crystal  space group  system  method  remark  result
tetragonal BAsO4(100) with an orthorhombic PtSi(011) overlayer  -  -  ML-r²SCAN+rVV10  this method failed a lab check  work of separation 1.02 J/m^2
triclinic SrGaSbO5  P-1, #2  -  ML-DFT-r2SCAN  -  me* 0.37 m0
interface of β-In2O3 with β-(AlxGa1−x)2O3 (x = 0.625) on β-In0.25Ga1.75O3(001)  -  -  an ML model of a dielectric-dependent hybrid with spin–orbit coupling  this method failed a lab check  conduction band lineup (second layer measured from the first layer) 2.03 eV
tetragonal Be15CoS16  P42/n, #86  -  ML-rev-vdW-DF2  -  estimated energy gap 0.86 eV
orthorhombic Zr2Pd3Mn9  Cmcm, #63  (110) facet  ML-DFT-r2SCAN  -  workfunction 3.92 eV
InAlP2(110) covered by IrSn2  -  -  ML-DFT-r2SCAN  -  specific interfacial energy 0.90 J/m^2
Sr3Co(ON)3  P63/m  Sr migration by the vacancy mechanism, charge: 2, path: the easiest  ML-HSE06 on a learned potential's paths  -  migration barrier Em 1.25 eV
monoclinic Ba2Hf6O13  C2/m, #12  barium vacancy (V_Ba) diffusion, ion charge: 2, path: the easiest  ML-HSE06 on a learned potential's paths  -  migration barrier Em 2.40 eV
triclinic Ba2Gd4Al3Mo2WO18  P1, #1  -  ML-DFT-HSE06  -  estimated energy gap 1.56 eV
ZnBeGe2S4  I-4  S vacancy  ML-DD-RSH-CAM  further charges may be stable  transition level ε(-1/0) measured from the VBM 1.63 eV
hexagonal La3MgAlSe7  P63, #173  -  ML-r²SCAN+rVV10  -  shear modulus μ 27.7 GPa
monoclinic Li2SnHgF8  P21, #4  -  ML-DFT-HSE06  -  estimated energy gap 4.90 eV